Values estimated by a neural network for possibly hypothetical materials (not simulated directly)

ML-r²SCAN run on B in Au at 750 K finished: ΔG_seg at grain boundaries = -0.22 eV
ML-r²SCAN run on Cd in Ir at 750 K finished: ΔG_seg at grain boundaries = -0.80 eV
ML-r²SCAN run on Pd in Mo at 600 K finished: ΔG_seg at grain boundaries = -1.17 eV
ML-r²SCAN run on Zr in hcp Co at 850 K finished: ΔG_seg at grain boundaries = -0.88 eV
ML-r²SCAN run on Zr in the Ni matrix (T = 750 K) finished: ΔG_seg at grain boundaries = -1.12 eV
ML-r²SCAN run on Zn in the Rh matrix (T = 700 K) finished: ΔG_seg at grain boundaries = -0.24 eV
ML-r²SCAN run on Cd in the Al matrix (T = 400 K) finished: ΔG_seg at grain boundaries = -0.40 eV
ML-r²SCAN run on Pd in the Co matrix (T = 900 K) finished: ΔG_seg at grain boundaries = -0.31 eV